Machine-learning estimates, not calculations

hexagonal hafnium (10-10) on an orthorhombic lanthanum borate (100) substrate; estimated r2SCAN+rVV10 (remark: this method failed a lab check: work of separation); interfacial work of separation 1.8 J m⁻²
lithium (110) deposited on scheelite-type calcium molybdate (001); estimated r2SCAN+rVV10 (remark: this method failed a lab check: a work of adhesion's change between two substrates); interfacial work of separation 1.2 J m⁻²
orthorhombic platinum silicide (011) on a hexagonal Ti2GaN (0001) substrate; estimated r2SCAN+rVV10; interfacial work of separation 4.1 J m⁻²
strontium (111) deposited on FeSi-type cobalt monosilicide (001); estimated r2SCAN+rVV10 (remark: this method has passed no lab check, and failed one on pairs that react); interfacial work of separation 2.1 J m⁻²